Machine-learning estimates, not calculations

Task: estimate the ML-predicted r2SCAN+rVV10 result for Pnma Cr3C(010) on R-3m Bi4Te3(10-14) (remark: this method failed a lab check: work of separation).
Answer: work of separation 3.17 J/m2

Q: What does ML-predicted r2SCAN+rVV10 give for Co₂MnSn(100) (Fm3̄m)/W(110) (Im3̄m)?
A: The work of separation is 5.25 J/m2.

Task: estimate the ML-predicted r2SCAN+rVV10 result for MgAu(110) (Pm3̄m)/BaS(100) (Fm3̄m) (remark: this method failed a lab check: work of separation).
Answer: work of separation 0.66 J/m2

Q: What does ML-predicted r2SCAN+rVV10 give for R-3 MgTiO3(0001) on Pnma SrCaSn(001)?
A: The work of separation is 1.72 J/m2.

Task: estimate the ML-predicted r2SCAN+rVV10 result for RuB₂(110) (Pmmn)/AlGaAs₂(112) (P4̄m2) [zincblende (110)] (remark: this method failed a lab check: work of separation).
Answer: work of separation 2.08 J/m2

Task: estimate the ML-predicted r2SCAN+rVV10 result for Ru₂Si(001) (Pnma)/Nb₅Si₃(100) (I4/mcm).
Answer: work of separation 4.22 J/m2

Q: What does ML-predicted r2SCAN+rVV10 give for I-4 ZnAl2Se4(100) on Pa-3 FeS2(100)?
A: The work of separation is 0.5 J/m2.

Q: What does ML-predicted r2SCAN+rVV10 give for MoP(0001) (P6̄m2)/BiO₂(100) (C2/c) (remark: this method failed a lab check: work of separation)?
A: The work of separation is 3.73 J/m2.

Task: estimate the ML-predicted r2SCAN+rVV10 result for Zr₃Te(100) (I4̄)/ThTe(110) (Pm3̄m).
Answer: work of separation 2.02 J/m2

Task: estimate the ML-predicted r2SCAN+rVV10 result for WSe₂(0001) (P6₃/mmc)/MgMoN₂(0001) (P6₃/mmc).
Answer: work of separation 0.99 J/m2

Q: What does ML-predicted r2SCAN+rVV10 give for RbCaF₃(110) (Pm3̄m)/AgInS₂(101) (I4̄2d)?
A: The work of separation is 0.89 J/m2.

Task: estimate the ML-predicted r2SCAN+rVV10 result for Fm-3m Pt(100) on P42/n Zr3Ge(100).
Answer: work of separation 5.67 J/m2

Task: estimate the ML-predicted r2SCAN+rVV10 result for V₃Sn(110) (Pm3̄n)/LaBi(100) (Fm3̄m).
Answer: work of separation 2.11 J/m2

Task: estimate the ML-predicted r2SCAN+rVV10 result for a CuPd(110) coating on orthorhombic perovskite-type LaInO₃(001) (remark: this method failed a lab check: a work of adhesion's change between two substrates).
Answer: work of separation 1.58 J/m2

Q: What does ML-predicted r2SCAN+rVV10 give for Ti₂InN(0001) (P6₃/mmc)/HoHg(111) (Pm3̄m)?
A: The work of separation is 3.16 J/m2.

Task: estimate the ML-predicted r2SCAN+rVV10 result for Pr₂O₂Te(101) (I4/mmm)/RbLuO₂(0001) (R3̄m).
Answer: work of separation 0.5 J/m2